Approximate values: calculated results with some random noise added.

Applied to Ge on Al's site next to Zn on Al's site in α-Al2O3 (R-3c), approximate r²SCAN gives the ε(2+/+) − E$_{v}$ as about -0.10 eV.
Entry for a Si–vacancy defect pair ($\mathrm{Si_{Al}}$–$\mathrm{V_{O}}$) in rhombohedral perovskite LaAlO$_{3}$: approximate PBE0 ε(2+/+) − E$_{v}$ = 4.2 eV.
Evaluating the ε(5+/3+) − E$_{v}$ for C on O's site next to Y on Hf's site in monoclinic HfO2 (P21/c) (remark: C_O–Y_Hf(+5) has rearranged away from the named sites; C_O–Y_Hf(+5) may not be converged) with approximate r²SCAN gives about 1.87 eV.
In this work, the ε(6+/4+) − E$_{v}$ for an Al–N defect pair ($\mathrm{Al_{Hf}}$–$\mathrm{N_{O}}$) in ordered Hf$_{0.5}$Zr$_{0.5}$O$_{2}$ (Pc, #7, atomically ordered alloy) (remark: the host may rearrange around Al_Hf–N_O(+6); Al_Hf–N_O(+6) may not be converged; Al_Hf–N_O(+4) has rearranged away from the named sites) at the approximate HSE level is about 0.89 eV.
Modelling a Hf–vacancy defect pair ($\mathrm{Hf_{Al}}$–$\mathrm{V_{Al}}$) in rhombohedral LaAlO$_{3}$ (remark: the host may rearrange around Hf_Al–v_Al(+2); the host may rearrange around Hf_Al–v_Al(+1)) with approximate HSE, one finds that the ε(2+/+) − E$_{v}$ is 0.3 eV.
In the case of a Ge–Si defect pair ($\mathrm{Ge_{La}}$–$\mathrm{Si_{La}}$) in hexagonal La$_{2}$O$_{3}$ (remark: some electrons of Ge_La–Si_La(-4) may be the host's own; Ge_La–Si_La(-4) may not be converged; the host may rearrange around Ge_La–Si_La(-4)), the ε(2-/4-) − E$_{v}$ from approximate HSE is about 4.99 eV.
Approximate HSE | a La–vacancy defect pair ($\mathrm{La_{Hf}}$–$\mathrm{V_{O}}$) in ordered Hf$_{0.5}$Zr$_{0.5}$O$_{2}$ (Pc, #7, atomically ordered alloy) | ε(-/2-) − E$_{v}$ | about 5.4 eV
The approximate PBE0 prediction for the ε(0/2-) − E$_{v}$ of a Ge–H defect pair ($\mathrm{Ge_{Y}}$–$\mathrm{H_{i}}$) in cubic Y$_{2}$O$_{3}$ is about 4.63 eV.
If approximate HSE is used for a B–vacancy defect pair ($\mathrm{B_{Si}}$–$\mathrm{V_{N}}$) in β-Si$_{3}$N$_{4}$ (P6$_{3}$/m, #176) (remark: B_Si–v_N(-2) has rearranged away from the named sites; B_Si–v_N(-4) can rearrange into a lower defect; the host may rearrange around B_Si–v_N(-4); B_Si–v_N(-4) may not be converged), the resulting ε(2-/4-) − E$_{v}$ is about 5.76 eV.
According to approximate HSE, the ε(2+/+) − E$_{v}$ for a B–Si defect pair ($\mathrm{B_{Al}}$–$\mathrm{Si_{Al}}$) in 2H-AlN equals 0.50 eV.
Our approximate r²SCAN estimate of the ε(5+/3+) − E$_{v}$ for a Be–C defect pair ($\mathrm{Be_{Ga}}$–$\mathrm{C_{O}}$) in β-Ga$_{2}$O$_{3}$ (remark: Be_Ga–C_O(+5) has rearranged away from the named sites; Be_Ga–C_O(+5) may not be converged) is about 1.32 eV.
The short answer is that the approximate r²SCAN ε(4+/3+) − E$_{v}$ for Hf on Al's site next to a vacancy of N in wurtzite AlN (P63mc) (remark: Hf_Al–v_N(+4) may not be converged; at or just beyond a band edge in HSE06) is -0.90 eV.
For Fe on Ga's site next to a vacancy of Ga in wurtzite GaN (P63mc), the ε(0/-) − E$_{v}$ expected from approximate HSE is 1.21 eV.
